Rough figures, taken from calculations and perturbed at random.

With approximate LDA (Quantum ESPRESSO, on a learned potential's structure), the segregation energy per defect for Ru (10-13) GB structure 2 with B_i at each of sites 1, 2 and 3 is -1.05 eV.
The segregation energy per defect that approximate LDA (VASP, on a learned potential's structure) assigns to Mo Σ5(310) GB + C_i (site 1) + C_Mo (tight site) is about -2.05 eV.
In approximate LDA (VASP, on a learned potential's structure, mesh ang: 48), the segregation energy per defect associated with a Σ5(310) grain boundary in Mo with C in hole 1 and C for its tight atom is -1.42 eV.
For the segregation energy per defect for a Σ7(123) grain boundary in Cu with S in hole 1, in a 2-fold cell, the approximate r²SCAN value is about -0.4 eV.
This section concerns the Rh Σ11(113) grain boundary with O at interstitial site 1, whose segregation energy per defect in approximate HSE06 (VASP, on a learned potential's structure, coarse mesh) is -0.7 eV.
The approximate r²SCAN functional places the segregation energy per defect for the Ir Σ27(115) GB with P and H interstitials at sites 1 and 3 respectively at about -1.80 eV.
If approximate r2SCAN (VASP, on a learned potential's structure, cutoff ev: 450, mesh ang: 32) is used for a Σ17(410) grain boundary in Cu with substitutional O at the loose site, the resulting segregation energy per defect is about -0.95 eV.
When the Cu Σ5(310) GB with two C interstitials (sites 1 and 3) is treated with approximate LDA (VASP, on a learned potential's structure), the segregation energy per defect is -0.8 eV.
Applied to the Ir Σ11(113) grain boundary with H at interstitial sites 1 and 2 and P substituted at the tight site, approximate r2SCAN (VASP, on a learned potential's structure, mesh ang: 32) gives the segregation energy per defect as -0.66 eV.
